Machine-learning estimates, not calculations

surrogate r2SCAN+rVV10 gives P21/m HfTe3(001) on P63/mmc Tm(0001) a work of separation of 2.14 J/m².

surrogate r2SCAN+rVV10 gives the hexagonal MoS2(0001)/Xe(111) interface a work of separation of 0.16 J/m².

surrogate r2SCAN+rVV10 gives the cubic GaN(100)/Ca4Al6O13(100) interface a work of separation of 2.44 J/m².

surrogate r2SCAN+rVV10 predicts that the YSb(100)/MnF2(100) interface (remark: this method failed a lab check: work of separation) has a work of separation of 0.97 J/m².

surrogate r2SCAN+rVV10 predicts that the TaSe3(10-1)/Th(111) interface has a work of separation of 2.15 J/m².

surrogate r2SCAN+rVV10 gives the monoclinic MoO2(10-1)/NiTiO3(0001) interface (remark: this method failed a lab check: work of separation) a work of separation of 0.92 J/m².

surrogate r2SCAN+rVV10 predicts that the NbGe2(0001)/Ta2Si(112) interface has a work of separation of 3.8 J/m².

surrogate r2SCAN+rVV10 gives P63/mmc Hf3Al3C5(0001) on P-31c Ti3O(0001) a work of separation of 3.25 J/m².

surrogate r2SCAN+rVV10 gives the Pt6Si5(001)/Mo(110) interface a work of separation of 4.44 J/m².

surrogate r2SCAN+rVV10 gives the ZnSnSb2(110)/cubic GaN(110) interface a work of separation of 1.14 J/m².

surrogate r2SCAN+rVV10 predicts that the Cu(110)/AlGaAs2(100) [zincblende (110)] interface (remark: this method failed a lab check: work of separation) has a work of separation of 1.74 J/m².

surrogate r2SCAN+rVV10 predicts that P4/nmm TmOI(001) on Cmce BaB2Se6(001) has a work of separation of 0.2 J/m².

surrogate r2SCAN+rVV10 predicts that R-3c InF3(01-12) on Pnna BiNbO4(010) has a work of separation of 0.32 J/m².

surrogate r2SCAN+rVV10 gives the Ta3Al2C(100)/SrCO3(101) interface (remark: this method failed a lab check: work of separation) a work of separation of 1.21 J/m².

surrogate r2SCAN+rVV10 gives the Pt2Ge(11-21)/cubic C(100) interface (remark: this method failed a lab check: work of separation) a work of separation of 5.07 J/m².

surrogate r2SCAN+rVV10 predicts that the WB(001)/InAs(100) interface (remark: this method failed a lab check: work of separation) has a work of separation of 2.06 J/m².

surrogate r2SCAN+rVV10 predicts that the Cu6Sn5(100)/NbFeSb(110) interface (remark: this method failed a lab check: work of separation) has a work of separation of 2.31 J/m².

surrogate r2SCAN+rVV10 predicts that TiAl(101) on Sn-ended Zr2SnC(0001) (211 MAX structure) (remark: this method has passed no lab check, and failed one on pairs that react) has a work of separation of 2.89 J/m².

surrogate r2SCAN+rVV10 predicts that Pbcn Mo2C(010) on Pm-3m YZn(100) has a work of separation of 3.71 J/m².

surrogate r2SCAN+rVV10 predicts that Pm-3m SrMg(100) on Fd-3m Ge(111) (remark: this method failed a lab check: work of separation) has a work of separation of 2.1 J/m².

surrogate r2SCAN+rVV10 predicts that the Mg-terminated MgB2(0001)/CuAu(101) interface (remark: this method has passed no lab check, and failed one on pairs that react) has a work of separation of 2.77 J/m².

surrogate r2SCAN+rVV10 predicts that the YRh2(100)/TbMg(100) interface has a work of separation of 3.61 J/m².

surrogate r2SCAN+rVV10 predicts that the Mg2PN3(100)/SnNb2O6(100) interface has a work of separation of 1.15 J/m².

surrogate r2SCAN+rVV10 predicts that the Ti2O3(01-12)/HoRh(100) interface has a work of separation of 2.65 J/m².

surrogate r2SCAN+rVV10 gives P63/mcm Nb5N6(10-10) on P21/c Pd7Se2(10-1) a work of separation of 3.13 J/m².

surrogate r2SCAN+rVV10 gives Cmcm ZrSi(010) on Fd-3m YIr2(100) a work of separation of 4.27 J/m².

surrogate r2SCAN+rVV10 predicts that the CdGeAs2(110)/LiCoO2(10-14) interface has a work of separation of 0.88 J/m².

surrogate r2SCAN+rVV10 predicts that the NiSi(111)/Y2C(0001) interface has a work of separation of 3.33 J/m².

surrogate r2SCAN+rVV10 gives the hexagonal MoS2(0001)/YSF(0001) interface a work of separation of 0.21 J/m².

surrogate r2SCAN+rVV10 predicts that the MgAu(111)/ZnTiO3(0001) interface (remark: this method failed a lab check: work of separation) has a work of separation of 1.92 J/m².

surrogate r2SCAN+rVV10 gives the RuAl(111)/MgI2(0001) interface (remark: this method failed a lab check: work of separation) a work of separation of 0.76 J/m².

surrogate r2SCAN+rVV10 predicts that I4/mcm Co2B(110) on I4/mmm TiAl3(101) has a work of separation of 4.75 J/m².